Estimated by a model fitted to DFT

1. cubic GeTe (100) covered by PbSe (100): surrogate r²SCAN+rVV10 ideal work of separation 0.6 J/m²
2. MoGe<sub>2</sub> (100) covered by ScTe (10-10): surrogate r²SCAN+rVV10 ideal work of separation 1.06 J/m²
3. I4/mmm In(101) on Pm-3m ThRh3(110): surrogate r²SCAN+rVV10 ideal work of separation 3.56 J/m²
4. R-3m Ba3Nb2O8(01-12) on P-62m SrAs(10-10): surrogate r²SCAN+rVV10 ideal work of separation 1.12 J/m²
5. RuB<sub>2</sub> (100) covered by Ti<sub>2</sub>GaC (0001): surrogate r²SCAN+rVV10 ideal work of separation 4.86 J/m²
6. AgLaOS (001) covered by InSe (0001) [P6<sub>3</sub>/mmc]: surrogate r²SCAN+rVV10 ideal work of separation 0.59 J/m²
7. SrGd<sub>2</sub>O<sub>4</sub> (100) covered by PtAl (111): surrogate r²SCAN+rVV10 (remark: this method failed a lab check: work of separation) ideal work of separation 1.22 J/m²
8. zinc-blende BN (100) covered by BaSrTi<sub>2</sub>O<sub>6</sub> (110) [perovskite (100)]: surrogate r²SCAN+rVV10 ideal work of separation 3 J/m²
9. Na<sub>2</sub>S (110) covered by CdF<sub>2</sub> (110): surrogate r²SCAN+rVV10 ideal work of separation 1.1 J/m²
10. YN (100) covered by LaZn<sub>5</sub> (11-21): surrogate r²SCAN+rVV10 (remark: this method failed a lab check: work of separation) ideal work of separation 1.48 J/m²
11. P63/mmc Ti3AlC2(0001) on I41/amd Sn(100): surrogate r²SCAN+rVV10 ideal work of separation 3.24 J/m²
12. P6/mmm SrPd5(0001) on Fm-3m Rh(111): surrogate r²SCAN+rVV10 ideal work of separation 3.97 J/m²
13. CoSn<sub>2</sub> (101) covered by V<sub>3</sub>B<sub>2</sub> (110): surrogate r²SCAN+rVV10 ideal work of separation 3.86 J/m²
14. Ta<sub>2</sub>AlC (0001) covered by In (001): surrogate r²SCAN+rVV10 ideal work of separation 3.05 J/m²
15. cubic HfO<sub>2</sub> (111) covered by cubic La (111): surrogate r²SCAN+rVV10 (remark: this method failed a lab check: work of separation) ideal work of separation 1.65 J/m²
16. CuAl<sub>2</sub> (110) covered by PdHg (110): surrogate r²SCAN+rVV10 ideal work of separation 2.52 J/m²